Estimates from a network trained on simulations for real and hypothetical materials.

According to ML-r²SCAN+rVV10 with HSE06 band edges, the 1:2 ordered perovskite Ba3MgNb2O9(0001)/orthorhombic ScAlN2(110) [wurtzite (10-10)] interface, fit 2 has a VBO (film − the substrate) of -1.94 eV.
According to ML-DFT (r2SCAN), the Mg4RaO5(101) surface (#12) (from the bulk band edges) has an ionization energy of 4.10 eV.
According to ML-DFT (r2SCAN), a dilute Ru solute in Cu (Fm-3m) has an enthalpy of solution from the pure element of 1.06 eV.
At the ML-r²SCAN+rVV10 with HSE06 band edges level, the As(0001)/1L PtTe2 junction (remark: this method failed a lab check) shows an n-type barrier height of 0.44 eV.
According to an ML model of the study of adsorption in HSE06+D4 (starting from r²SCAN+rVV10's structures), the (014) surface of BaCu2Si (Pmmn) has an adsorption energy of sulfur from HSE06 with the D4 dispersion correction of -2.57 eV.
According to ML-r²SCAN+rVV10, Sr2OSe (#129) (remark: without LO-TO splitting) has a maximum zone-center phonon frequency (no LO-TO splitting) of 441 1/cm.
According to ML-r²SCAN+rVV10, a-FeBH (atomic ratio Fe:B:H = 22:34:44, mass density 2.272 g cm⁻³) (remark: a learned potential made the glass) has a Young's modulus E of 231 GPa.
According to ML-DFT (r2SCAN), Cu2Cd2V2Be3Se3S8 (#123) has an incompressibility of 58 GPa.
According to ML-DFT (r2SCAN), the Cu–Sn exchange defect in SnTl2Cu3 (#191) (charge: 0) has a formation energy of a close antisite pair of 1.17 eV.
According to ML-DFT (r2SCAN), lithium in cobalt at 850 K has a grain boundary segregation free energy of -0.23 eV.
At the ML-r²SCAN+rVV10 level, cubic CdS(110) covered by tetragonal InGaAs2(001) [zincblende (100)] (remark: this method failed a lab check) shows a W_sep of 0.80 J m-2.
At the ML-r²SCAN+rVV10 level, a-GeSeS (atomic ratio Ge:Se:S = 55:20:25) (remark: a learned potential made the glass) shows a Young's modulus E of 38.9 GPa.
At the ML-DFT (r2SCAN) level, Pd2WTe (#225) shows an incompressibility of 125 GPa.
At the ML-hybrid DFT (HSE06) level, CuSrF5 (#15) shows an optical permittivity ε_opt of 2.52.
At the ML-DFT (r2SCAN) level, amorphous Zn41Si24Ga21In14 oxide (remark: a learned potential made the glass) shows a total dielectric constant (electronic + ionic) of 10.4.
At the ML-DFT (r2SCAN) level, Tc3Ni on amorphous Al2O3 with 7 O/nm² between them (remark: a learned potential made the glass; this method failed a lab check) shows a WF_eff of 5.53 eV.
At the ML model of a learned potential level, a-GeAsS (atomic ratio Ge:As:S = 44:12:44) shows a mass per unit volume of 3.69 g/cm^3.
According to an ML model of the study of a defect (r²SCAN, against HSE06's band edges), interstitial H in B2AsP (Cmmm) (remark: further charges may be stable) has an energy of formation of the defect with the Fermi energy at the gap centre, in the growth limit that favours it of 2.64 eV.
According to ML-r²SCAN with HSE06 band edges, NbIr on GaN(000-1) (remark: this method failed a lab check) has an n-type barrier height of 0.62 eV.
At the ML-DFT (r2SCAN) level, Co7Sm2B3 (#191) shows a room-temperature resistivity of 55 micro-ohm cm.
According to ML-r²SCAN+rVV10, rhombohedral ZnPtF6(01-12) covered by B2 HoRh(110) (remark: this method failed a lab check) has a W_sep of 4.05 J m-2.
According to ML-r²SCAN and r²SCAN+rVV10, C32H36N2 (#2) has an optical permittivity ε_opt of 3.01.
According to ML-r²SCAN+rVV10, a-NbCN (atomic ratio Nb:C:N = 21:50:29, mass density 2.681 g cm⁻³) (remark: a learned potential made the glass) has a formation energy E_f of -0.17 eV/atom.
According to ML-hybrid DFT (HSE06), substitutional Ag on the In site in InCuGe2P4 (#19) (remark: further charges may be stable) has a (0/-1) acceptor level above the valence band of 0.06 eV.